Approximate values: calculated results with some random noise added.

For the Al-B pair (Al_B–B_N) in h-BN (P6₃/mmc, hexagonal) (remark: Al_B–B_N(+4) may not be converged; Al_B–B_N(+3) may not be converged), the transition level above valence band (+4/+3) expected from approximate PBE0 is about 0.8 eV.
Evaluating the upper bound on the migration barrier (in all three dimensions) for diffusion of interstitial Cr in α-quartz GeO₂ (P3₁21, trigonal, q=+3, unpaired electrons: 3) with approximate r2SCAN gives about 2.01 eV.
With the approximate r2SCAN+rVV10 with HSE06 band edges functional, the electron barrier for the CrB₄(001)/rhombohedral MoS₂(0001) interface (remark: this method failed a lab check: a barrier's change between two metals on one substrate) works out to about 0.7 eV.
Within approximate PBE0, the binding energy (positive if they attract) (Si_La(+1) + Si_La(+1) → Si_La–Si_La(+2)) for the Si-Si pair (Si_La–Si_La) in A-type La₂O₃ comes to -0.3 eV.
For the electron barrier from the first layer into the second of the InₓGa₁₋ₓP (x = 0.6875)/AlₓGa₁₋ₓAs (x = 0.9375) interface, (110) orientation, at the in-plane lattice constant of Al₀.₉₃₇₅Ga₀.₀₆₂₅As, approximate HSE06 + spin-orbit coupling yields 0.06 eV.
The value we adopt for the approximate r2SCAN segregation energy (from the interior of Ge) of interstitial Cu at the Ge/Si₀.₂₅Ge₀.₇₅(001) interface (impurity sheet density 0.79×10¹⁴ cm⁻²) (remark: another sort of site lies lower; the alloy is an ordered stand-in) is about -0.17 eV.
Property: upper bound on the migration barrier (in all three dimensions); system: diffusion of the As_Si-V_Si complex in C54 TiSi₂ (Fddd, orthorhombic); approximate r2SCAN value: 0.8 eV.
Property: conduction offset (film less substrate); system: a BaO₂(001)/ZnGa₂O₄(100) junction; approximate r2SCAN+rVV10 with HSE06 band edges value: 1.6 eV.
If you need the valence band offset (Al0.25Ga0.75As less GaAs) for the Al₀.₂₅Ga₀.₇₅As/GaAs(001) interface, approximate r2SCAN gives -0.2 eV.
With exchange and correlation described by approximate r2SCAN+rVV10 with HSE06 band edges, the hole barrier for the ScRh₃(100)/trigonal La₂O₃(0001) interface (remark: this method failed a lab check: a barrier's change between two metals on one substrate) is 3.23 eV.
What does approximate PBE0 give for the transition level above valence band (-1/-3) of the B-vacancy pair (B_Be–V_O) in wurtzite BeO (remark: B_Be–v_O(-3) can rearrange into a lower defect; B_Be–v_O can rearrange into a lower defect)? 8.9 eV.
The approximate r2SCAN+rVV10 with HSE06 band edges number for the hole barrier of 1L-WSSe (Se side down) in contact with Os(101̄0) (remark: this method failed a lab check: a barrier's change between two contacts, against spectra) is 1.26 eV.
According to approximate r2SCAN, the transition level above valence band (+2/+1) for the Ca-Y pair (Ca_Al–Y_Al) in corundum (Al₂O₃) equals -0.4 eV.
In the approximate r2SCAN+rVV10 description of monolayer ZrS2 on Rh(100), the unrelaxed work of separation is about 2.17 J/m².
The approximate HSE06 + spin-orbit coupling data give the electron barrier from the first layer into the second for the InP/Cd₀.₈₇₅Mg₀.₁₂₅S₀.₈₁₂₅Se₀.₁₈₇₅ interface, (110) orientation, at the in-plane lattice constant of InP (remark: this method failed a lab check: barrier for electrons) as -0.15 eV.
